ML-r²SCAN gives monoclinic Mg2Pd2Si [C2/m] an αV/3 at 300 K of 15.0 10⁻⁶/K.
ML-r²SCAN, quasi-harmonic to first order gives hexagonal MnCu3 [P63/mmc] a mean linear thermal expansion coefficient at 300 K from r2SCAN of 16.2 10⁻⁶/K.
ML-r²SCAN gives monoclinic La3Sb3N [C2/m] an αV/3 at 300 K of 11.9 10⁻⁶/K.
ML-r²SCAN gives orthorhombic YBAl4 [Pmma] an αV/3 at 300 K of 11.5 10⁻⁶/K.
ML-r²SCAN, quasi-harmonic to first order predicts that monoclinic Mn2Zn4Cu3Pd9 [C2/m] has a mean linear thermal expansion coefficient at 300 K from r2SCAN of 13.8 10⁻⁶/K.
ML-r²SCAN, quasi-harmonic to first order gives NiGaSiN3 [Cc] a mean linear thermal expansion coefficient at 300 K from r2SCAN of 3.8 10⁻⁶/K.
ML-r²SCAN, quasi-harmonic to first order gives tetragonal Rb5Tb4Si4O16F [I-4] a mean linear thermal expansion coefficient at 300 K from r2SCAN of 9.4 10⁻⁶/K.
ML-r²SCAN, quasi-harmonic to first order gives HfTi3Ga3Cu3 [C2/m] a mean linear thermal expansion coefficient at 300 K from r2SCAN of 10.7 10⁻⁶/K.